Machine-learning estimates for real and hypothetical materials (not calculations):

ML-r²SCAN+rVV10 predicts that In2HgTe4 [I-4, tetragonal] has an average lattice thermal conductivity κL at 300 K without isotope scattering (Boltzmann transport equation, r2SCAN) of 1.51 W/m-K.
ML-DFT (r2SCAN) gives OsW3Zr2 [R-3m, rhombohedral] a G of 85 GPa.
ML-hybrid DFT (HSE06) gives the arsenic vacancy (VAs) in SnCa2As2 [P2_1/c, monoclinic] (remark: further charges may be stable) an acceptor ionization energy (0/1-) of 0.64 eV.
ML-r²SCAN+rVV10 gives HoPS [Pnma, orthorhombic] an average linear thermal expansion coefficient at 300 K of 10.0 10⁻⁶/K.
ML-DFT (r2SCAN) predicts that the Zn2Rb3SbO6 (131) surface [C2/m, monoclinic] has a surface energy γ of 0.47 J m⁻².
ML-DFT (r2SCAN) gives a Sc3FeC4/3C-SiC(110) Schottky junction an interfacial energy per unit area (γ_int) of 1.89 J m⁻².
ML-hybrid DFT (HSE06) predicts that TaIrSr2O6 [C2/m, monoclinic] has a high-frequency dielectric constant ε∞ of 5.04.
ML-r²SCAN+U predicts that RuMg2CoO8 [P2_13, cubic] (at 300 K) has a κL (isotopically pure) of 7.2 W/m-K.
ML-r²SCAN on a learned potential's paths predicts that Po migration by the vacancy mechanism in HfZrPo2 [P4/mmm] (path: the easiest) has a migration barrier Em of 0.92 eV.
ML-r²SCAN+U gives Fe5Tb2LaSr3S7O9 [P4_2/mnm, tetragonal] a heat of formation of -2.24 eV per atom.
ML-r²SCAN, quasi-harmonic to first order predicts that Au5Ir6Mo6Cu3Sr [Immm, orthorhombic] has a mean linear thermal expansion coefficient at 300 K from r2SCAN of 9.2 10⁻⁶/K.
ML-r²SCAN+rVV10 predicts that SnNb6Se [Pmma, orthorhombic] has a B0 of 158 GPa.
ML-r²SCAN+U gives the Hg3As2O8 (101) surface [P2_1/c, monoclinic] (from the bulk band edges) an IP of 7.46 eV.
ML-DFT (r2SCAN) gives Ga3Mg2Zn [P-3m1] a predicted bandgap energy of 0.00 eV.
ML-r²SCAN+rVV10 predicts that I-42d AgInTe2(110) on Fm-3m Rb2O(110) (remark: this method failed a lab check) has an ideal work of separation (W_sep) of 0.91 J m⁻².
ML-r²SCAN+rVV10 with HSE06 band edges gives the α-Ga(001)/cubic BAs(111)B interface, coincidence cell 2 (remark: this method failed a lab check) an electron injection barrier of 1.56 eV.
ML-DFT (r2SCAN) predicts that Th8C3N2 [R-3m] has a G of 38.1 GPa.
ML-DFT (r2SCAN) predicts that ZnAlSbSe [Pca21] has a predicted bandgap energy of 1.70 eV.
ML-DFT (r2SCAN) predicts that the a-SiO2/a-HfO2 heterostructure with a ternary oxide interlayer of 75 cation% Sm and 25 cation% Dy (remark: a learned potential made the glass; this method failed a lab check; the HfO2 is largely crystalline) has a gate threshold voltage shift of -0.474 V.
ML-DFT (r2SCAN) predicts that a NiAl/Si(110) Schottky junction has an interfacial energy per unit area (γ_int) of 1.00 J m⁻².
ML-DFT (r2SCAN) gives amorphous Fe0.61Co0.21B0.18 (remark: a learned potential made the glass) a dens. of 7.63 g/cc.
ML-r²SCAN with HSE06's shift predicts that amorphous ZrLuOxNy (Zr:Lu = 60:40, O:N = 50:50) (remark: a learned potential made the glass; this method failed a lab check) has a predicted Tauc bandgap Eg of 3.05 eV.
ML-DFT (r2SCAN) gives FeBa2C4 [Ibam, orthorhombic] a G of 26.2 GPa.
ML-DFT (r2SCAN) gives CuLiSbO4 [Imma, orthorhombic] a conduction-band effective mass of 2.8 m_e.